# Predictions of a model fitted to DFT for possibly hypothetical materials

[ML-r²SCAN] La6HfRh in R-3: R at λ = 633 nm = 65.2 %
[ML-r²SCAN] La2Pd3AuSn4 in P-4m2: R at λ = 633 nm = 53.7 %
[ML-r²SCAN] Y3Cu2Au in P4/mmm: R at λ = 633 nm = 53.4 %
[ML-r²SCAN] CuSc4S5 in I4/m: R at λ = 633 nm = 38.7 %
[ML-r²SCAN] Mn5PGe2 in Immm: R at λ = 633 nm = 52.6 %
[ML-r²SCAN] TbCu4Co in F-43m: R at λ = 633 nm = 61.8 %
[ML-r²SCAN] Ba2Ga3Mg6 in P-62m: R at λ = 633 nm = 53.0 %
[ML-r²SCAN] Ti4Fe3CuPd14 in C2/m: R at λ = 633 nm = 58.7 %
[ML-r²SCAN] MgTi4Ru5 in P4/mmm: R at λ = 633 nm = 55.7 %
[ML-r²SCAN] SrYbMg2Cu2Rh2 in R3m: R at λ = 633 nm = 58.5 %
[ML-r²SCAN] Ta6CoRu5 in Immm: R at λ = 633 nm = 52.9 %
[ML-r2SCAN+rVV10] Sn3Bi21AsP7 in P4mm: R at λ = 633 nm = 70.9 %
[ML-r²SCAN] Pd3Zn in Pmmn: R at λ = 633 nm = 63.1 %
[ML-r²SCAN] BaCa2Au in R3m: R at λ = 633 nm = 66.9 %
[ML-r²SCAN] Mg3Zn2Al3 in P63/mmc: R at λ = 633 nm = 79.8 %
[ML-r²SCAN] Sc2WOs3 in P-3m1: R at λ = 633 nm = 58.0 %